Task: estimate the ML-r2SCAN with HSE06 band edges result for Se on Bi's site in LiCaBi (F-43m) (remark: further charges may be stable).
Answer: E(+/0) - E_VBM 1.31 eV

Task: estimate the ML-r2SCAN+rVV10 with HSE06 band edges result for a H_{i} center in AgCuZnSiSe4 (#176) (remark: further charges may be stable).
Answer: E(+/0) - E_VBM 0.73 eV

Q: What does ML-r2SCAN with HSE06 band edges give for P on S's site in SrSc2S4 (Pnma) (remark: further charges may be stable)?
A: The E(+/0) - E_VBM is 0.63 eV.

Q: What does ML-HSE give for an O_{i} center in Ag2ZnO4 (#88) (remark: further charges may be stable)?
A: The E(+/0) - E_VBM is 0.78 eV.

Task: estimate the ML-HSE result for an Ir_{O} center in CaIn2O4 (#227) (remark: further charges may be stable).
Answer: E(+/0) - E_VBM 2.06 eV

Task: estimate the ML-r2SCAN with HSE06 band edges result for a F_{O} center in Y6WO12 (#148) (remark: further charges may be stable).
Answer: E(+/0) - E_VBM 3.61 eV

Task: estimate the ML-DD-RSH-CAM result for a H_{i} center in Th8ZrH9N9 (#107) (remark: further charges may be stable).
Answer: E(+/0) - E_VBM 2.13 eV

Task: estimate the ML-HSE result for an As_{Si} center in wurtz-kesterite Cu2ZnSiS4 (remark: further charges may be stable).
Answer: E(+/0) - E_VBM 1.30 eV